Learned estimates of DFT results for real and hypothetical materials (not calculations)

Formula & Symmetry & Theory & low-frequency dielectric constant \\
\hline
NiC$_{8}$H$_{12}$S$_{4}$ & P$\bar{1}$ & ML-r2SCAN and r2SCAN+rVV10 & 5.30 \\
Ba$_{2}$ZnSnO$_{5}$ (barium zinc tin oxide) & Cmc2$_{1}$ & ML-r²SCAN & 16.3 \\
Ca$_{2}$Si$_{7}$O$_{16}$ & P$\bar{4}$b2 & ML-HSE & 6.6 \\
Na$_{2}$Cd$_{3}$Sn$_{5}$Ge$_{2}$Se$_{12}$ & I$\bar{4}$ & ML-r2SCAN and r2SCAN+rVV10 & 32.8 \\
CaTiS$_{3}$ (calcium titanium sulfide) & R$\bar{3}$ & ML-HSE & 30.6 \\
LaTiO$_{2}$N & Pna2$_{1}$ & ML-r²SCAN & 83 \\
SrIr2P2 & P3221 & ML-r²SCAN & 46.5 \\
BaSb$_{2}$B$_{2}$Se$_{7}$ & P$\bar{1}$ & ML-r²SCAN & 18.0 \\
SnY$_{2}$Se$_{4}$ (tin yttrium selenide) & Pnma & ML-r2SCAN and r2SCAN+rVV10 & 40.9 \\
NaCuAg$_{4}$O$_{8}$ (sodium copper silver oxide) & C2 & ML-HSEsol & 12.1 \\
Sn$_{2}$GeO$_{6}$ & P4$_{2}$/mnm & ML-HSE & 12.1 \\
FrSc(SeO$_{4}$)$_{2}$ & P$\bar{3}$ & ML-r²SCAN & 7.4 \\
EuSr$_{2}$Na$_{3}$Sb$_{2}$As & Amm2, No. 38 & ML-r2SCANh & 15.1 \\
AgRuO2 & R-3m & ML-r2SCAN+U and HSE06 & 11.2 \\
Na$_{2}$Mg$_{2}$HCl$_{6}$ & P$\bar{3}$m1 & ML-r²SCAN & 5.92 \\
LaGaIrO$_{6}$ (lanthanum gallium iridium oxide) & P$\bar{3}$1c & ML-r²SCAN & 25.1 \\